Task: estimate the ML-r2SCAN+rVV10 result for Rh (111) bonded to Mo-ended MoB2 (0001) (remark: this method failed a lab check).
Answer: ideal work of separation (W_sep) 5.74 J/m²

Task: estimate the ML-r2SCAN+rVV10 result for Au (001) bonded to V-ended V2AlC (0001) (remark: this method failed a lab check).
Answer: ideal work of separation (W_sep) 4.33 J/m²

Q: What does ML-r2SCAN+rVV10 give for Sr(111) on La2SiO5(100) (X1 oxyorthosilicate structure) (remark: this method failed a lab check)?
A: The ideal work of separation (W_sep) is 0.91 J/m².

Task: estimate the ML-r2SCAN+rVV10 result for Pd(001) on LiTaO3(10−10) (lithium niobate structure) (remark: this method failed a lab check).
Answer: ideal work of separation (W_sep) 1.16 J/m²

Task: estimate the ML-r2SCAN+rVV10 result for Pt3Sn (111) bonded to quartz-structured GeO2 (0001) (remark: this method failed a lab check).
Answer: ideal work of separation (W_sep) 0.40 J/m²

Task: estimate the ML-r2SCAN+rVV10 result for La(111) on LaOBr(001) (matlockite structure) (remark: this method failed a lab check).
Answer: ideal work of separation (W_sep) 0.56 J/m²

Task: estimate the ML-r2SCAN+rVV10 result for Sn (100) bonded to C54-structured TiSi2 (001) (remark: this method failed a lab check).
Answer: ideal work of separation (W_sep) 1.60 J/m²

Task: estimate the ML-r2SCAN+rVV10 result for Ru(0001) on TaN-ended Ta2N(11−21) (ε-Fe2N structure) (remark: this method failed a lab check).
Answer: ideal work of separation (W_sep) 4.96 J/m²

Q: What does ML-r2SCAN+rVV10 give for Ba(110) on NaTaO3(120) (orthorhombic perovskite structure) (remark: this method failed a lab check)?
A: The ideal work of separation (W_sep) is 1.32 J/m².

Q: What does ML-r2SCAN+rVV10 give for CoAl (110) bonded to SrHfO3 (001) (remark: this method failed a lab check)?
A: The ideal work of separation (W_sep) is 1.53 J/m².

Task: estimate the ML-r2SCAN+rVV10 result for CuZn(110) on CaWO4(112) (scheelite structure) (remark: this method failed a lab check).
Answer: ideal work of separation (W_sep) 0.54 J/m²

Q: What does ML-r2SCAN+rVV10 give for Bi (0001) bonded to BaO-ended BaSnO3 (001) (remark: this method failed a lab check)?
A: The ideal work of separation (W_sep) is 0.36 J/m².

Q: What does ML-r2SCAN+rVV10 give for Bi (0001) bonded to BeO (10−10) (remark: this method failed a lab check)?
A: The ideal work of separation (W_sep) is 0.26 J/m².

Q: What does ML-r2SCAN+rVV10 give for Pb (001) bonded to CdF2 (111) (remark: this method failed a lab check)?
A: The ideal work of separation (W_sep) is 0.44 J/m².

Q: What does ML-r2SCAN+rVV10 give for Na (110) bonded to Si2N2O (110) (remark: this method failed a lab check)?
A: The ideal work of separation (W_sep) is 1.45 J/m².

Task: estimate the ML-r2SCAN+rVV10 result for Nb (110) bonded to TaC (001) (remark: this method failed a lab check).
Answer: ideal work of separation (W_sep) 3.67 J/m²

Task: estimate the ML-r2SCAN+rVV10 result for Bi (0001) bonded to polar orthorhombic hafnia-structured ZrO2 (210) (remark: this method failed a lab check).
Answer: ideal work of separation (W_sep) 0.48 J/m²

Q: What does ML-r2SCAN+rVV10 give for Ir(111) on Zr-ended Zr2SnC(0001) (211 MAX structure) (remark: this method failed a lab check)?
A: The ideal work of separation (W_sep) is 5.80 J/m².

Task: estimate the ML-r2SCAN+rVV10 result for Cu(111) on MoSi2(110) (molybdenum disilicide structure) (remark: this method failed a lab check).
Answer: ideal work of separation (W_sep) 3.32 J/m²

Task: estimate the ML-r2SCAN+rVV10 result for TiN(001) on ScB2(10−11) (aluminium diboride structure) (remark: this method failed a lab check).
Answer: ideal work of separation (W_sep) 1.85 J/m²

Q: What does ML-r2SCAN+rVV10 give for Ce (001) bonded to IrSi (011) (remark: this method failed a lab check)?
A: The ideal work of separation (W_sep) is 3.58 J/m².

Q: What does ML-r2SCAN+rVV10 give for W (110) bonded to zinc blende-structured SiC (110) (remark: this method failed a lab check)?
A: The ideal work of separation (W_sep) is 4.24 J/m².

Q: What does ML-r2SCAN+rVV10 give for Rh (001) bonded to NiSi2 (110) (remark: this method failed a lab check)?
A: The ideal work of separation (W_sep) is 4.95 J/m².

Task: estimate the ML-r2SCAN+rVV10 result for Cu(111) on AlF3(01−12) (rhombohedral trifluoride structure) (remark: this method failed a lab check).
Answer: ideal work of separation (W_sep) 0.38 J/m²

Task: estimate the ML-r2SCAN+rVV10 result for Re(0001) on PbO(001) (litharge structure) (remark: this method failed a lab check).
Answer: ideal work of separation (W_sep) 0.95 J/m²

Q: What does ML-r2SCAN+rVV10 give for Al3Sc(111) on Al-ended Nb2AlC(0001) (211 MAX structure) (remark: this method failed a lab check)?
A: The ideal work of separation (W_sep) is 2.63 J/m².

Q: What does ML-r2SCAN+rVV10 give for Hf(0001) on Zr-ended Zr2SnC(0001) (211 MAX structure) (remark: this method failed a lab check)?
A: The ideal work of separation (W_sep) is 3.91 J/m².

Q: What does ML-r2SCAN+rVV10 give for Bi (0001) bonded to PbWO4 (001) (remark: this method failed a lab check)?
A: The ideal work of separation (W_sep) is 0.31 J/m².

Task: estimate the ML-r2SCAN+rVV10 result for AgMg (110) bonded to Ni2Si (100) (remark: this method failed a lab check).
Answer: ideal work of separation (W_sep) 2.54 J/m²

Task: estimate the ML-r2SCAN+rVV10 result for K(110) on YSi(010) (CrB structure) (remark: this method failed a lab check).
Answer: ideal work of separation (W_sep) 0.54 J/m²

Task: estimate the ML-r2SCAN+rVV10 result for Ga (010) bonded to Zr-ended CaZrO3 (010) (remark: this method failed a lab check).
Answer: ideal work of separation (W_sep) 0.97 J/m²

Q: What does ML-r2SCAN+rVV10 give for Pt(111) on CaF2(111) (fluorite structure) (remark: this method failed a lab check)?
A: The ideal work of separation (W_sep) is 0.50 J/m².